Machine-learning estimates for known or invented materials (not simulated directly):

[ML-r2SCAN+rVV10 with HSE06 band edges] cubic CaO(100) covered by cubic LuPd(111) (remark: this method failed a lab check): electron barrier = 1.3 eV
[ML-r2SCAN+rVV10 with HSE06 band edges] orthorhombic SrGd2O4(001) covered by hexagonal Ti5Si3(10-10) (remark: this method failed a lab check; 4f levels left out): electron barrier = 0.8 eV